CoAl(110)/PbF2(110) stack by ML-r2SCAN+rVV10 with HSE06 band edges -> electron barrier 2.25 eV
Al(001)/NaCl(110) stack by ML-r2SCAN+rVV10 with HSE06 band edges -> electron barrier 2.66 eV
Nb(110) on MgWO4(010) (wolframite structure) by ML-r2SCAN+rVV10 with HSE06 band edges -> electron barrier 0.51 eV
Sb(0001)/MgTiO3(10−14) stack by ML-r2SCAN+rVV10 with HSE06 band edges -> electron barrier 1.38 eV
Sb(0001) on TiO2(101) (anatase structure) by ML-r2SCAN+rVV10 with HSE06 band edges -> electron barrier 0.30 eV
Pd(001)/NaTaO3(010) stack by ML-r2SCAN+rVV10 with HSE06 band edges -> electron barrier 0.94 eV
Be(0001) on Ga2O3(11−20) (corundum structure) by ML-r2SCAN+rVV10 with HSE06 band edges -> electron barrier 0.18 eV
Ag(001)/CaTiO3(100) stack by ML-r2SCAN+rVV10 with HSE06 band edges -> electron barrier 0.23 eV